compound	theory	remark	E-modulus [GPa]
a-Si0.43Al0.29Y0.28O1.044N0.447	ML-r2SCAN+rVV10	a learned potential made the glass	130
amorphous 71Bi2O3-15.9Al2O3-13.1GeO2 (mol%)	ML-r2SCAN+rVV10	a learned potential made the glass	49.3
a-Al8Sn81S11	ML-r2SCAN+rVV10	a learned potential made the glass	47.8
a-H38C36Ge12O14 (mass density 2.254 g cm⁻³)	ML-r2SCAN+rVV10	a learned potential made the glass	125
a-Si8C64N5H23 (mass density 1.987 g cm⁻³)	ML-r2SCAN+rVV10	a learned potential made the glass	140
amorphous 56TiO2-18SrO-14MgO-12HfO2 (mol%)	ML-r2SCAN+rVV10	a learned potential made the glass	106
a-Li48C46H6 (mass density 2.360 g cm⁻³)	ML-r2SCAN+rVV10	a learned potential made the glass	130
a-Sb52Te42S6	ML-r2SCAN+rVV10	a learned potential made the glass	22.7
amorphous Si47Ga28P25 oxide	ML-r2SCAN+rVV10	a learned potential made the glass	59
a-Si0.52La0.36Ba0.12O1.434N0.177	ML-r2SCAN+rVV10	a learned potential made the glass	75
amorphous 58.6SiO2-30.9ZrO2-10.5P2O5 (mol%)	ML-r2SCAN+rVV10	a learned potential made the glass	67
a-Sb52Bi23Se25	ML-r2SCAN+rVV10	a learned potential made the glass	29.4